ML-r2SCAN gives Al–Si–O–N glass (20.3 at.% Al, 18.7 at.% Si, 47.6 at.% O and 13.4 at.% N) (remark: a learned potential made the glass) a static relative permittivity of 7.18.
ML-r2SCAN+rVV10 predicts that the (310) monoclinic CaNpBr6 surface (C2/m) (from the bulk band edges) has an E_vac − E_VBM of 7.14 eV.
ML-r2SCAN+rVV10 predicts that the SrMg(100)/CuInTe2(001) interface (remark: this method failed a lab check) has an interface separation energy of 2.15 J m⁻².
ML-r2SCAN predicts that orthorhombic KBaPaO4 (Fmm2) has an electron band mass of 19.2 m_e.
ML-r2SCAN+rVV10 predicts that the (100) monoclinic P2S3 surface (C2/m) has an E_vac − E_VBM of 5.63 eV.
ML-r2SCAN+U gives rhombohedral Ba2LaWO6 (R-3m) a hole effective mass mp* of 3.7 m_e.
ML-r2SCAN+rVV10 predicts that GeNbSbO5 (P21) has a shear modulus of elasticity of 34.7 GPa.
ML-r2SCAN+rVV10 predicts that monoclinic NaLiPbSnBi6 (P21/m) has a shear modulus of elasticity of 11.8 GPa.
ML-HSE06 predicts that orthorhombic C6H8MnN10O2 (Aea2) has a high-frequency dielectric constant of 2.80.
an ML model of a dielectric-dependent hybrid+SOC predicts that the β-Ga2O3/β-AlInxGa1−xO3 (x = 0.25) interface, pseudomorphic on β-Al0.25Ga1.75O3(010) (remark: this method failed a lab check) has a CBO (β-AlIn0.25Ga0.75O3 − β-Ga2O3) of 0.61 eV.
ML-r2SCAN gives orthorhombic Rb2Zn3SiP4 (C222) a ΔHf of -0.46 eV atom⁻¹.
ML-r2SCAN+rVV10 predicts that tetragonal Cs2Na7Ca3Pb5Br25 (I-42m) has a ΔHf of -1.67 eV atom⁻¹.